A fitted model's guesses for real and hypothetical materials

With ML-r2SCAN+U, we obtain for Fe8O15 (P-1) a K0 of 152 GPa.